Estimates for ideal, clean interfaces

Task: estimate the ML-r2SCAN+rVV10 result for Pt(111) on SrMoO4(112) (scheelite structure) (remark: this method failed a lab check: a work of adhesion's change between two substrates).
Answer: ideal work of separation (W_sep) 0.76 J m⁻²

Q: What does ML-r2SCAN+rVV10 give for cubic TiRu(111) deposited on cubic Fe4N(110)?
A: The separation work is 4.58 J m⁻².

Task: estimate the ML-r2SCAN+rVV10 result for cubic Ir(111) deposited on orthorhombic TlAgTe(100) (remark: this method failed a lab check: work of separation).
Answer: separation work 1.7 J m⁻²

Q: What does ML-r2SCAN+rVV10 give for tetragonal In(101) deposited on hexagonal GaN(0001)B (remark: this method failed a lab check: work of separation)?
A: The separation work is 2.4 J m⁻².

Q: What does ML-r2SCAN+rVV10 give for TaN(10-10) [P-62m] deposited on orthorhombic LaScO3(001) (remark: this method failed a lab check: work of separation)?
A: The separation work is 2.37 J m⁻².

Task: estimate the ML-r2SCAN+rVV10 result for W(110) [Im-3m] deposited on rhombohedral Pt2Te3(0001).
Answer: separation work 1.99 J m⁻²

Task: estimate the ML-r2SCAN+rVV10 result for P6/mmm SrPd5(0001) on P4/nmm ZrS(001).
Answer: separation work 2.01 J m⁻²

Q: What does ML-r2SCAN+rVV10 give for trigonal Ta2N(10-10) deposited on hexagonal Pm(0001)?
A: The separation work is 2.97 J m⁻².